Surrogate-model predictions

{"compound": "HfZrO4 (HZO)", "space_group": "Pc", "system": "defect pair of Mn at an interstitial site and W at the Hf position (Mn_i–W_Hf), an ordered alloy", "method": "estimated HSE06", "remark": "shallow levels aren't counted", "transition level ε(4+/3+) measured down from the CBM [eV]": 3.38}
{"compound": "SiC", "space_group": "P63mc", "system": "La migration by the vacancy mechanism, 4H, on C's site, paired with a vacancy of C, charge +1", "method": "surrogate r²SCAN", "migration barrier [eV]": 6.33}
{"compound": "alpha-alumina", "space_group": "R-3c", "system": "defect pair of Cr at an interstitial site and Ti at the Al position (Cr_i–Ti_Al)", "method": "ML-predicted HSE06", "remark": "shallow levels aren't counted", "transition level ε(3+/2+) measured from the VBM [eV]": 2.75}
{"compound": "GaP (gallium phosphide)", "system": "defect pair of Cr at an interstitial site and In at the Ga position (Cr_i–In_Ga)", "method": "ML-estimated HSE06", "pair binding energy (neutral pair from neutral constituents, energy released on pairing) [eV]": 0.12}
{"compound": "rutile tin dioxide", "space_group": "P42/mnm", "system": "defect pair of Fe at an interstitial site and F at the O position (Fe_i–F_O)", "method": "ML-estimated HSE06", "pair binding energy ((F_O-Fe_i)[4+] from F_O[1+] + Fe_i[3+], energy released on pairing) [eV]": -1.15}
{"compound": "HfO2", "space_group": "Pca21", "system": "Ru migration by the interstitial mechanism, polar orthorhombic, charge +1", "method": "ML-HSE06", "migration barrier [eV]": 2.52}
{"compound": "ZnO (zinc oxide)", "system": "Si hopping between interstitial positions, neutral", "method": "estimated r²SCAN", "migration barrier [eV]": 0.98}
{"compound": "AlN (aluminum nitride)", "system": "Bi hopping between interstitial positions, +2 charge state", "method": "estimated r²SCAN", "migration barrier [eV]": 1.45}
{"compound": "h-BN", "space_group": "P63/mmc", "system": "La on B's site next to Na on B's site", "method": "ML-predicted HSE06", "pair binding energy ((La_B-Na_B)[1+] from La_B[1+] + Na_B[0], energy released on pairing) [eV]": 2.54}
{"compound": "alpha-beryllium oxide", "system": "defect pair of K at the Be position and Hf at the Be position (K_Be–Hf_Be)", "method": "estimated HSE06", "remark": "shallow levels aren't counted", "transition level ε(1-/3-) measured from the VBM [eV]": 9.17}
{"compound": "HfSiO4 (hafnium silicate)", "space_group": "I41/amd", "system": "defect pair of Ti at the Si position and Cl at the O position (Ti_Si–Cl_O)", "method": "ML-predicted HSE06", "pair binding energy ((Cl_O-Ti_Si)[3+] from Cl_O[1+] + Ti_Si[2+], energy released on pairing) [eV]": 0.57}
{"compound": "tetragonal germanium dioxide", "system": "defect pair of C at an interstitial site and Nb at the Ge position (C_i–Nb_Ge)", "method": "estimated HSE06", "remark": "shallow levels aren't counted", "transition level ε(2+/1+) measured from the VBM [eV]": 2.26}